Predictions of a model fitted to DFT (not calculations):

LiBeIn2As2P (10-2) surface [P-1] by ML-r2SCAN meta-GGA → E_vac − E_VBM 4.9 eV
BaIn2Si2 [Immm] by ML-r2SCAN meta-GGA → bulk elastic modulus 49 GPa
AlGaAs (81.25% Al)/AlAsSb (25% Sb), strained to In0.375Ga0.625As (001) by ML-HSE06+SOC (remark: this method failed a lab check) → conduction band step from the first layer to the second layer 0.0 eV
Ca2Gd6Ta2Ga2O19 [Pm] by ML-r2SCAN meta-GGA → elastic shear modulus 79 GPa
interface between a-Ta0.6Zr0.4O2.3 and 4H-SiC by ML-r2SCAN with hybrid band edges (remark: a learned potential made the glass; this method failed a lab check) → conduction-band offset ΔE_c (insulator relative to the semiconductor) 0.3 eV
SrGe2F6 [C2/m] by ML-r2SCAN+rVV10 (remark: without LO-TO splitting) → ω_max(Γ) 547 cm-1
LiGa9Ag2P6Se6 [P-1] by ML-r2SCAN+rVV10 → elastic shear modulus 31 GPa
MgTeAs2 [I-42d], neutral vacancy on the As sublattice, As-rich by ML-r2SCAN meta-GGA → energy of formation 1.5 eV
GaAl3P4 (100) surface [I-42m] by ML-r2SCAN meta-GGA → E_ads of NH3 (r2SCAN) -1.3 eV
P2WO8 (100) surface [Cmm2] by ML-r2SCAN+rVV10 → E_vac − E_VBM 8.9 eV
Ti6BAu2N5 [I4/mmm] by ML-DFT (PBEsol) → electrical resistivity at 300 K 31 μΩ cm
BP (110) grown on Sb2Te3 (0001) by ML-r2SCAN+rVV10 with HSE06 band edges → valence band step from the substrate to the film -0.6 eV
RbAgSe4 [P212121], N substituting for Se, in the growth that favours it most by ML-r2SCAN+rVV10 with HSE06 band edges (remark: further charges may be stable) → defect formation energy E^f for a mid-gap Fermi level 3.3 eV
CuMg2GaSe4 [I-42m], Pr substituting for Mg by ML-HSE06 hybrid DFT (remark: further charges may be stable; 4f levels left out) → charge-state transition level (+1/0) referenced to the VBM 2.1 eV
a-Ge0.55In0.45O1.775 by ML-r2SCAN+rVV10 (remark: a learned potential made the glass) → Young's modulus 87 GPa
C4H16B2N2 [P-1] by ML-r2SCAN+rVV10 → predicted band gap 6.0 eV
polar orthorhombic hafnia-type HfO2 (210)/Re (0001) interface by ML-r2SCAN+rVV10 (remark: this method failed a lab check) → work of separation W_sep 1.6 J m⁻²
Ti7B3 [Pnnm], (101) surface by ML-RPBE → DFT-RPBE adsorption energy E_ads of N -2.9 eV
amorphous Zr48Bi27Pb25 oxide by ML-r2SCAN with HSE06's shift (remark: a learned potential made the glass; this method failed a lab check) → predicted Tauc gap 3.3 eV
Cr(110) on La-ended La2SiO5(010) (X1 oxyorthosilicate structure) by ML-r2SCAN+rVV10 with HSE06 band edges → n-SBH 1.9 eV
amorphous Si62B20P18 oxide by ML-r2SCAN with HSE06's shift (remark: a learned potential made the glass; this method failed a lab check) → predicted Tauc gap 7.9 eV
BaCa3Pt [Pmn21] by ML-r2SCAN meta-GGA (remark: without LO-TO splitting) → ω_max(Γ) 183 cm-1
Ca3Sn13 [Amm2], (110) surface by ML-RPBE → ΔE_ads(CH3) at the RPBE level 0.9 eV
Sr4GaSbO8 (010) surface [Cmmm] by ML-r2SCAN meta-GGA → E_vac − E_VBM 4.0 eV